# Properties predicted by machine learning for materials that may not exist (not simulated directly)

When a H interstitial defect in AgCdInSe₃ (space group #8) is calculated with an ML model of the study of a defect (r²SCAN+rVV10, against HSE06's band edges) (remark: further charges may be stable), the defect's formation energy in mid-gap, under the growth that favours it is 1.2 eV.
We ran ML-r²SCAN+rVV10 with HSE06 band edges on substitutional Co on the Cd site in CaCd₂Sb₂ (space group #164) (in the growth that favours it most) (remark: further charges may be stable) and found that its formation energy with Fermi level in mid gap is 0.7 eV.
When substitutional Ca on the Sr site in SrCuScSe₃ (space group #11) (in the growth that favours it most) is calculated with ML-r²SCAN with HSE06 band edges (remark: further charges may be stable), the formation energy with Fermi level in mid gap is 0.2 eV.
When substitutional O on the As site in ZnGa₂SiAs₄ (space group #121) (in the growth that favours it most) is calculated with ML-r²SCAN with HSE06 band edges (remark: further charges may be stable), the formation energy with Fermi level in mid gap is 3.0 eV.
When substitutional Al on the Ti site in TiO₂ (space group #60) (in the growth that favours it most) is calculated with ML-r²SCAN with HSE06 band edges (remark: further charges may be stable), the formation energy with Fermi level in mid gap is 0.4 eV.
When a Mg vacancy in Ba₂MgIn₂P₄ (space group #12) (in the growth that favours it most) is calculated with ML-r²SCAN with HSE06 band edges (remark: further charges may be stable), the formation energy with Fermi level in mid gap is 1.3 eV.
We ran ML-r²SCAN with HSE06 band edges on substitutional Li on the Zn site in Zn₃BeSe₄ (space group #121) (in the growth that favours it most) (remark: further charges may be stable) and found that its formation energy with Fermi level in mid gap is -0.3 eV.
We ran ML-r²SCAN with HSE06 band edges on interstitial Sn in ZrSnO₄ (space group #88) (in the growth that favours it most) (remark: further charges may be stable) and found that its formation energy with Fermi level in mid gap is 3.1 eV.
We ran ML-r²SCAN with HSE06 band edges on substitutional Te on the Sb site in half-Heusler YNiSb (in the growth that favours it most) (remark: further charges may be stable) and found that its formation energy with Fermi level in mid gap is 0.3 eV.
We ran ML-r²SCAN with HSE06 band edges on substitutional Si on the As site in BaZnAsCl (space group #129) (in the growth that favours it most) (remark: further charges may be stable) and found that its formation energy with Fermi level in mid gap is 1.4 eV.
When a Si antisite on the Be site in Ag₂BeSiTe₄ (space group #82) (in the growth that favours it most) is calculated with ML-r²SCAN with HSE06 band edges (remark: further charges may be stable), the formation energy with Fermi level in mid gap is 1.5 eV.
When H vacancy in C4H20N18O2 (space group P-1) (in the growth that favours it most) is calculated with ML-r²SCAN with HSE06 band edges (remark: further charges may be stable), the formation energy with Fermi level in mid gap is 1.5 eV.
When substitutional As on the Si site in monoclinic BaSi₂O₅ (in the growth that favours it most) is calculated with ML-r²SCAN with HSE06 band edges (remark: further charges may be stable), the formation energy with Fermi level in mid gap is 1.4 eV.
When substitutional La on the Ta site in Ag₃TaS₄ (space group #215) (in the growth that favours it most) is calculated with ML-r²SCAN+rVV10 with HSE06 band edges (remark: further charges may be stable), the formation energy with Fermi level in mid gap is 2.9 eV.
When substitutional Zr on the Ho site in Ho(SO₄)(OH) (space group #14) (in the growth that favours it most) is calculated with ML-r²SCAN with HSE06 band edges (remark: further charges may be stable), the formation energy with Fermi level in mid gap is 1.1 eV.
When substitutional F on the S site in InSbS₃ (space group #62) (in the growth that favours it most) is calculated with ML-r²SCAN+rVV10 with HSE06 band edges (remark: further charges may be stable), the formation energy with Fermi level in mid gap is 0.1 eV.
When a H interstitial defect in Cu₂MgSnS₄ (space group #121) (in the growth that favours it most) is calculated with ML-r²SCAN with HSE06 band edges (remark: further charges may be stable), the formation energy with Fermi level in mid gap is 1.5 eV.
We ran ML-r²SCAN with HSE06 band edges on a Na vacancy in Na₅TaWS₈ (space group #81) (in the growth that favours it most) (remark: further charges may be stable) and found that its formation energy with Fermi level in mid gap is 0.7 eV.
We ran an ML model of the study of a defect (r²SCAN, against HSE06's band edges) on substitutional Rh on the Ge site in Ba₅Ge₂N₆ (space group #15) (remark: further charges may be stable) and found that its defect's formation energy in mid-gap, under the growth that favours it is 1.6 eV.
We ran ML-r²SCAN with HSE06 band edges on a B antisite on the Rb site in Rb₃CdB₅O₁₀ (space group #14) (in the growth that favours it most) (remark: further charges may be stable) and found that its formation energy with Fermi level in mid gap is 2.7 eV.
We ran ML-r²SCAN with HSE06 band edges on substitutional Ca on the Se site in HgRh₂Se₄ (space group #227) (in the growth that favours it most) (remark: further charges may be stable) and found that its formation energy with Fermi level in mid gap is 2.4 eV.
We ran ML-r²SCAN+rVV10 with HSE06 band edges on a Ba vacancy in Ba₂ZnAs₂ (space group #72) (in the growth that favours it most) (remark: further charges may be stable) and found that its formation energy with Fermi level in mid gap is 1.2 eV.
When a Si vacancy in LiAlSiAs₂ (space group #160) (in the growth that favours it most) is calculated with ML-r²SCAN+rVV10 with HSE06 band edges (remark: further charges may be stable), the formation energy with Fermi level in mid gap is 1.6 eV.
We ran ML-r²SCAN+rVV10 with HSE06 band edges on a Ba antisite on the In site in Ba₃InSe₄Br (space group #140) (in the growth that favours it most) (remark: further charges may be stable) and found that its formation energy with Fermi level in mid gap is 2.7 eV.